Estimates from a network trained on simulations for real and hypothetical materials:

compound; functional; remark; formation energy [eV/atom]
melt-quenched amorphous Mg₀.₃Ba₀.₂₇In₀.₂₂Si₀.₂₁O₁.₃₂; ML-r²SCAN+rVV10; a learned potential made the glass; -2.76